Estimated by a model fitted to DFT

{"compound": "Ni2In3(10-10) on a monoclinic BiVO4(110) substrate", "method": "ML-r²SCAN+rVV10", "remark": "this method failed a lab check: work of separation", "work of separation [J/m²]": 0.9}
{"compound": "P63/m Nb3S4(10-10) on P4/mmm TiAl(101)", "method": "ML-r²SCAN+rVV10", "work of separation [J/m²]": 2.1}
{"compound": "WN(10-10) on a PtGe2(101) substrate", "method": "ML-r²SCAN+rVV10", "work of separation [J/m²]": 1.3}
{"compound": "CrB4(001) on a BAs(110) substrate", "method": "ML-r²SCAN+rVV10", "remark": "this method failed a lab check: work of separation", "work of separation [J/m²]": 3}
{"compound": "Ti(0001) on a BaGeF6(11-20) substrate", "method": "ML-r²SCAN+rVV10", "remark": "this method failed a lab check: work of separation", "work of separation [J/m²]": 1.5}
{"compound": "Cm ScAl3N4(010) [wurtzite (11-20)] on Pbcn MgNb2O6(100)", "method": "ML-r²SCAN+rVV10", "work of separation [J/m²]": 1.8}
{"compound": "hexagonal NbN(10-10) on a Rb2PtS2(011) substrate", "method": "ML-r²SCAN+rVV10", "remark": "this method failed a lab check: work of separation", "work of separation [J/m²]": 0.5}
{"compound": "Fddd TiGe2(001) on F-43m CuI(100)", "method": "ML-r²SCAN+rVV10", "remark": "this method failed a lab check: work of separation", "work of separation [J/m²]": 0.9}
{"compound": "PdHg(110) on a CrB(111) substrate", "method": "ML-r²SCAN+rVV10", "work of separation [J/m²]": 2.3}
{"compound": "FeCo(110) on a LaRu2(100) substrate", "method": "ML-r²SCAN+rVV10", "work of separation [J/m²]": 3.5}
{"compound": "Pm-3m PaIr3(110) on Fd-3m MgAl2O4(110)", "method": "ML-r²SCAN+rVV10", "remark": "this method failed a lab check: work of separation", "work of separation [J/m²]": 2}
{"compound": "P6/mmm BaAg5(10-10) on P42/mnm CrO2(100)", "method": "ML-r²SCAN+rVV10", "work of separation [J/m²]": 2.3}
{"compound": "Y2BiO2(001) on a NdGa2(10-12) substrate", "method": "ML-r²SCAN+rVV10", "work of separation [J/m²]": 2.1}
{"compound": "Pm-3m AuZn(111) on Fd-3m ZnAl2O4(111)", "method": "ML-r²SCAN+rVV10", "remark": "this method failed a lab check: work of separation", "work of separation [J/m²]": 2.7}
{"compound": "PbS(110) on a RbTbSe2(10-14) substrate", "method": "ML-r²SCAN+rVV10", "work of separation [J/m²]": 0.5}
{"compound": "Ni3Se2(10-11) on an InGaO3(11-20) substrate", "method": "ML-r²SCAN+rVV10", "remark": "this method failed a lab check: work of separation", "work of separation [J/m²]": 0.9}